Provenance: each value below was estimated by a machine-learned model emulating the named method, and none was calculated or measured. Some random noise has been added.

For a pair of adjacent defects in monolayer MoS2 comprising the Li adatom and an added W atom on top of the layer, the pair binding strength (energy by which the neutral pair lies below its separate neutral constituents) expected from estimated HSE06 is 1.1 eV.
Evaluating the binding energy (drop in energy from two distant neutral defects to one neutral pair) for the nearest-neighbour configuration of the Br-on-S substitution and the Te-on-S substitution in bulk 2H-WS2 with estimated HSE06 gives about 0.03 eV.
The binding energy (separated minus paired, all defects neutral) that estimated HSE06 assigns to W occupying one Sn site immediately neighbouring the F_O substitutional defect in SnO2 (P42/mnm) is 1.28 eV.
The estimated HSE06 value of the pair binding energy (neutral charge states, negative if unbound) for the Zn_Mo substitutional defect immediately neighbouring the O adatom in monolayer MoSe2 is about 1.0 eV.
For the nearest-neighbour pair of Hf on the Sn sublattice and a single Sb atom replacing O in SnO2, the binding energy (drop in energy from two distant neutral defects to one neutral pair) expected from estimated HSE06 is -0.2 eV.
Estimated HSE06 predicts the complex binding energy (sum of the two neutral formation energies minus that of the neutral pair) for the W_i defect as a nearest neighbour of one Bi atom in place of a host O atom in ZrO2 (P21/c) to be about 2.8 eV.
Within the estimated HSE06 approximation, the binding energy (drop in energy from two distant neutral defects to one neutral pair) for Zr at a site normally held by B with a vacant B site as its nearest neighbour in cubic BN takes the value 6.1 eV.
Evaluating the pairing energy (isolated neutral defects minus neutral pair, positive if bound) for Ag at an interstitial site adjacent to the Br_As substitutional defect in zinc-blende GaAs with estimated HSE06 gives 0.4 eV.
The estimated HSE06 functional places the pairwise binding energy for the S interstitial next to H occupying one Sb site in GaSb (remark: all defects neutral) at 3.0 eV.
Density functional theory with estimated HSE06 puts the defect-pair binding energy (all species neutral, positive for attraction) for a single Sc interstitial next to interstitial Fe in ZrO2 at about 0.20 eV.
For hafnon, HfSiO4 containing Na occupying one Si site and a single S interstitial as nearest neighbours, the estimated HSE06 neutral-state binding energy is 7.1 eV.
Estimated HSE06 puts the binding energy for an extra Fe atom between lattice sites next to the Al_Cu substitutional defect in cuprite Cu2O (remark: all defects neutral) at 1.9 eV.
Applied to a single B vacancy in bulk hexagonal BN after capturing interstitial F, estimated HSE06 gives the pair dissociation energy (energy needed to split the neutral pair into isolated neutral defects) as 3.37 eV.
Our estimated HSE06 estimate of the binding energy (drop in energy from two distant neutral defects to one neutral pair) for Bi substituting for Se immediately neighbouring the W monovacancy in WSe2 (P63/mmc) is 1.4 eV.
The estimated HSE06 number for the association energy (energy released on pairing, with all species neutral) of the first-neighbour pair formed by a single O interstitial and a single Pd interstitial in rhombohedral LaAlO3 is 2.9 eV.
Property: defect-pair binding energy; system: a single S interstitial next to a single Be atom replacing Ti in TiO2 (I41/amd) (remark: all defects neutral); estimated HSE06 value: 3.0 eV.
At the estimated HSE06 level, the pairing energy (isolated neutral defects minus neutral pair, positive if bound) for Ti at a site normally held by Al next to an empty Al lattice site in rhombohedral LaAlO3 is 3.9 eV.
